ML estimates for real and hypothetical materials

## a-Ga26P10Se53S11
ML-DFT-r2SCAN results
remark: a learned potential made the glass
low-frequency dielectric constant: 10.9

## ordered Cs6MnTe0.5Se3.5 (11-20) surface (No. 186)
ML-r2SCAN+rVV10 results
specific surface energy: 0.28 J/m^2

## cadmium fluoride (CdF2) (No. 136), cadmium-site zinc (Zn(Cd))
ML-DFT-HSE06 results
remark: further charges may be stable
(0/-) thermodynamic transition level above the valence band edge: 5.30 eV

## intermetallic TaRh2Cu (No. 123)
ML-DFT-r2SCAN results
formation energy from the elements: -0.48 eV per atom

## RaSi2S5 (No. 227), sulfur-site nitrogen (N(S))
an ML model of the study of a defect (r2SCAN+rVV10, against HSE06's band edges) results
remark: further charges may be stable
defect formation energy at mid-gap under the most favorable growth conditions: 1.80 eV

## calcium titanium aluminum oxide (CaTiAl7O13) (No. 12), calcium-on-aluminum antisite defect (Ca(Al))
ML-r2SCAN with HSE06 band edges results
remark: further charges may be stable
(+/0) thermodynamic transition level above the valence band edge: 0.47 eV

## manganese zirconium fluoride (MnZrF6) (No. 225), (111) slab
ML-DFT-r2SCAN results
specific surface energy: 0.41 J/m^2

## Pnma LaFeO3(110) on Fd-3m LiZn(100)
ML-r2SCAN+rVV10 results
remark: this method failed a lab check
W_sep: 1.70 J/m^2

## a-Si7As26Te12Se55
an ML model of a learned potential results
specific mass: 4.20 g/cm3

## rubidium silver erbium chloride (Rb2AgErCl6) (No. 225)
ML-r2SCAN+rVV10 results
remark: 4f levels left out
estimated E_gap: 4.20 eV

## amorphous As17Se72Te11
ML-r2SCAN+rVV10 results
remark: a learned potential made the glass
gravimetric density: 4.51 g/cm3

## intermetallic YAl12 (No. 148)
ML-DFT-r2SCAN results
estimated E_gap: 0.00 eV

## Pb (001)/YTaO4 (010) (M′-fergusonite type) interface
ML-r2SCAN+rVV10 with HSE06 band edges results
n-SBH: 1.06 eV

## ordered Mg0.5Zn0.5Al2GeN4 (No. 7)
ML-DFT-HSE06 results
estimated E_gap: 4.58 eV

## indium nitride (InN) (No. 186), nitrogen monovacancy (V(N)), at the chemical potential limit most favorable to the defect
ML-r2SCAN with HSE06 band edges results
remark: further charges may be stable
ΔHf (EF = E_VBM + Eg/2): -0.05 eV

## intermetallic NaZnIn (No. 129)
ML-DFT-r2SCAN results
shear modulus G: 14.5 GPa

## InxAl1−xN (x = 0.1875)/InxAl1−xN (x = 0.0625), coherently strained to (0001)-oriented GaN
ML-HSE06 + spin-orbit coupling results
remark: this method failed a lab check
band offset CBM(In0.0625Al0.9375N) − CBM(In0.1875Al0.8125N): 0.70 eV

## hafnium nitride (Hf5N2) (No. 166), (10-11) slab
ML-DFT-r2SCAN results
specific surface energy: 2.14 J/m^2

## tetragonal CuAlTe2 (110)/trigonal HfSe2 (0001) junction
ML-r2SCAN+rVV10 results
remark: this method failed a lab check
W_sep: 0.19 J/m^2

## intermetallic BaInSn4 (111) surface (No. 216)
ML-DFT-r2SCAN results
work function Φ: 3.55 eV

## tungsten molybdenum sulfide (WMo6S8) (No. 1), (100) slab
ML-DFT-r2SCAN results
Ead of F using r²SCAN: -0.55 eV

## LiIn3As2Se2 (No. 115)
ML-DFT-HSE06 results
estimated E_gap: 1.13 eV

## Ba7MgCu7Te15 (P21)
ML-r2SCAN+rVV10 results
bulk modulus B0: 38.6 GPa

## La6Y2Sb2Pb3O20 (No. 2)
ML-DFT-r2SCAN results
hole effective mass: 3.17 m0

## In0.0625Ga0.9375P0.125Sb0.875/In0.6875Al0.3125As0.75P0.25, coherently strained to (001)-oriented InP
ML-HSE06 + spin-orbit coupling results
remark: this method failed a lab check
band offset VBM(In0.0625Ga0.9375P0.125Sb0.875) − VBM(In0.6875Al0.3125As0.75P0.25): 0.98 eV

## amorphous 22.5Ta2O5·43.7SiO2·18.3K2O·15.5GeO2
ML-r2SCAN+rVV10 results
remark: a learned potential made the glass
formation energy E_f: -2.77 eV per atom

## tantalum in gold at 850 K
ML-DFT-r2SCAN results
free energy of solute segregation to grain boundaries: -0.15 eV

## In0.25Al0.125Ga0.625As/In0.4375Ga0.5625As0.5P0.5, coherently strained to (001)-oriented AlAs
ML-HSE06 + spin-orbit coupling results
remark: this method failed a lab check
band offset CBM(In0.4375Ga0.5625As0.5P0.5) − CBM(In0.25Al0.125Ga0.625As): 0.04 eV

## iron cobalt germanide (FeCoGe2) (No. 166), Ge/Co site exchange, charge: 0
ML-DFT-r2SCAN results
formation energy of a close antisite pair: 1.98 eV

## double perovskite LiLa2RuO6 (100) surface
ML-DFT-r2SCAN results
ionization energy: 4.77 eV

## orthorhombic LaCrO3 (001) on cubic InP (110)
ML-r2SCAN+rVV10 with HSE06 band edges results
band offset VBM(LaCrO3) − VBM(InP): -1.50 eV

## In (101)/MoO3 (100) (molybdite type) interface
ML-r2SCAN+rVV10 with HSE06 band edges results
n-SBH: 0.37 eV